ML-r²SCAN gives AgLaNi in No. 187 an intensity reflection coefficient at 650 nm of 58.3 %.